a-(HfO₂)₀.₇₁(Ta₂O₅)₀.₀₇₅(GeO₂)₀.₁₁₈(SiO₂)₀.₀₉₇ by ML-r²SCAN (remark: a learned potential made the glass) => static dielectric constant 16
amorphous Si73C14H11N2 at 2.264 g/cm³ by ML-r²SCAN (remark: a learned potential made the glass) => static dielectric constant 16
amorphous Ge52W22Se26 by ML-r²SCAN (remark: a learned potential made the glass) => static dielectric constant 20
amorphous Si54B40Na6 oxide by ML-r²SCAN (remark: a learned potential made the glass) => static dielectric constant 4.0
a-(ZrO₂)₀.₆₁₂(HfO₂)₀.₃₆₇(La₂O₃)₀.₀₂ by ML-r²SCAN (remark: a learned potential made the glass) => static dielectric constant 22
amorphous Ge37Mg21Sb17Te25 by ML-r²SCAN (remark: a learned potential made the glass) => static dielectric constant 24
a-Hf₀.₅₄Al₀.₂₃Sr₀.₂₃O₀.₇₇₆N₀.₅₈₆ by ML-r²SCAN (remark: a learned potential made the glass) => static dielectric constant 17
a-(La₂O₃)₀.₂₉(MgO)₀.₅₁₆(HfO₂)₀.₁₉₄ by ML-r²SCAN (remark: a learned potential made the glass) => static dielectric constant 20